Q: What does ML-r2SCAN+rVV10 give for amorphous Ge43Si13Se44 (remark: a learned potential made the glass)?
A: The elastic modulus is 36.0 GPa.